Surrogate-model predictions

Calculations on C2/m Hf2Te(001) on P63/mmc LiO(10-12) with estimated r2SCAN+rVV10 (remark: this method failed a lab check: work of separation) yield an interfacial work of separation of 3.29 J m-2.

With estimated r2SCAN+rVV10, we obtain for I-42d AgGaSe2(110) on Fm-3m Li2S(111) an interfacial work of separation of 0.28 J m-2.

With estimated r2SCAN+rVV10, we obtain for the YAlO3(010) (orthorhombic perovskite type)/Hf(0001) interface (remark: this method failed a lab check: a work of adhesion's change between two substrates) an interfacial work of separation of 3.17 J m-2.

Calculations on P4/mbm Mo3B2(100) on P63/mmc Mg(10-10) with estimated r2SCAN+rVV10 yield an interfacial work of separation of 2.8 J m-2.

Calculations on the AlN(11−20) (wurtzite type)/TiN(001) interface with estimated r2SCAN+rVV10 (remark: this method failed its lab check) yield an interfacial work of separation of 1.43 J m-2.

With estimated r2SCAN+rVV10, we obtain for monoclinic ScNbO4(110) covered by tetragonal HfO2(001) an interfacial work of separation of 1.53 J m-2.

Calculations on hexagonal CrSi2(10-10) covered by skutterudite CoSb3(110) with estimated r2SCAN+rVV10 yield an interfacial work of separation of 2.69 J m-2.

With estimated r2SCAN+rVV10, we obtain for Fm-3m Ir(111) on P4/nmm BaHCl(001) (remark: this method failed a lab check: work of separation) an interfacial work of separation of 0.73 J m-2.

Calculations on rhombohedral NaHF2(01-12) covered by fcc Pt(100) with estimated r2SCAN+rVV10 (remark: this method failed a lab check: work of separation) yield an interfacial work of separation of 0.43 J m-2.

With estimated r2SCAN+rVV10, we obtain for trigonal Ge2As2Te5(0001) covered by tetragonal KAgO(110) an interfacial work of separation of 0.35 J m-2.

With estimated r2SCAN+rVV10, we obtain for cubic SrO(100) covered by cubic C(110) an interfacial work of separation of 0.66 J m-2.

With estimated r2SCAN+rVV10, we obtain for tetragonal HfO2(100) covered by tetragonal V8N(100) (remark: this method failed a lab check: work of separation) an interfacial work of separation of 2.42 J m-2.